Estimated by a model fitted to DFT

Si3N4, substitutional C on the N sublattice diffusing with a N vacancy carrying total charge -2, β-phase
functional: ML-estimated HSE06
energy barrier for diffusion (excluding formation): 4.75 eV

C [Fd-3m], Ni on interstitial sites in charge state +1, diamond-cubic
functional: ML-HSE06
energy barrier for diffusion (excluding formation): 0.46 eV

cassiterite (SnO2), complex of a carbon atom at an interstitial site and interstitial potassium
functional: ML-estimated HSE06
remark: shallow levels aren't counted
location of ε(+1/0) above the valence band edge: 2.83 eV

α-Al2O3, Li replacing an Al atom paired with W on the Al site
functional: estimated HSE06
binding energy (attraction positive) for Li_Al(-2) + W_Al(+2) → Li_Al–W_Al(0): 2 eV

α-quartz SiO2, Mg in interstitial configuration with charge 0
functional: ML-HSE06
long-range migration barrier: 0.64 eV

4H-SiC, As on Si's site next to interstitial K
functional: ML-estimated HSE06
remark: shallow levels aren't counted
position of the +2/0 level above the VBM: 2.79 eV

TiO2 [P42/mnm], interstitially diffusing Ge with charge 0, rutile
functional: ML-estimated r2SCAN
activation energy for migration: 0.85 eV

monoclinic HfO2, Si in place of one O atom next to a Fe atom at an interstitial site
functional: estimated HSE06
pair binding energy (Si_O(+4) + Fe_i(+2) → Si_O–Fe_i(+6)): -0.5 eV

Si [Fd-3m], Cr migration by the interstitial mechanism, diamond-cubic, charge +2
functional: ML-predicted HSE06
hopping barrier for long-range diffusion: 0.79 eV

wurtzite AlN [P63mc], Mg on Al's site next to Te on N's site
functional: estimated HSE06
remark: shallow levels aren't counted
ε(+2/+1) above the valence band maximum: 0.97 eV

wurtzite GaN, nearest-neighbour configuration of Lu substituting for Ga and Mn on the Ga sublattice
functional: estimated HSE06
remark: shallow levels aren't counted
0/-1 level relative to the VBM: 1.73 eV

monoclinic Ga$_2$O$_3$, substitutional La impurity at the Ga site next to a vanadium interstitial
functional: ML-HSE06 hybrid DFT
complex binding energy for ($\mathrm{La_{Ga}}$-$\mathrm{vanadium_{i}}$)$^{3+}$ formed from $\mathrm{La_{Ga}}^{0}$ + $\mathrm{vanadium_{i}}^{3+}$ (isolated defects minus complex): 0.1 eV